Estimated by a model fitted to DFT

{"formula": "zinc-blende ZnSe", "sg": "F-43m", "case": "nearest-neighbour pair of Ca occupying one Zn site and the Cu interstitial", "xc": "estimated HSE06", "neutral binding energy [eV]": 0.2}
{"formula": "β-Si3N4", "case": "nearest-neighbor pair of Ge at a Si site and substitutional Be on the Si sublattice", "xc": "surrogate HSE06", "remark": "shallow levels aren't counted", "ε(-2/-4) referenced to the valence band edge [eV]": 5.49}
{"formula": "ZrO2", "sg": "P21/c", "case": "+1 state of Cr_i, monoclinic", "xc": "surrogate HSE06", "migration barrier [eV]": 2.73}
{"formula": "c-Si", "case": "nearest-neighbour configuration of an extra Si atom between lattice sites and the Pd_Si substitutional defect", "xc": "ML-HSE06", "binding energy (attraction positive) for Pd_Si(0) + Si_i(+2) → Pd_Si–Si_i(+2) [eV]": 1.8}